Properties predicted by machine learning for known or invented materials (not first-principles results).

At the ML-DFT-r2SCAN level, Fe₄CCl₂O₂ (space group Cmc2₁, orthorhombic) shows a static relative permittivity of 9.0.
According to ML-DFT-r2SCAN, FeAl11Nb3O24 (space group Cm) has a static relative permittivity of 14.1.
At the ML-r2SCAN and PBEsol+U level, Cd₂AuGaS₄ (space group I4̄2m, tetragonal) shows a static relative permittivity of 13.1.
According to ML-r2SCANh, YNb₃O₆ (space group R3̄c, rhombohedral) has a static relative permittivity of 12.5.